# A fitted model's guesses for possibly hypothetical materials

ML-r²SCAN run on rhombohedral Ba6ZrNb4O18 (R-3m, rhombohedral) finished: valence-band hole effective mass = 3.7 m_0
ML-r²SCAN run on hexagonal PrPtP (P-6m2, hexagonal) finished: bulk resistivity at room temperature = 40.4 μΩ·cm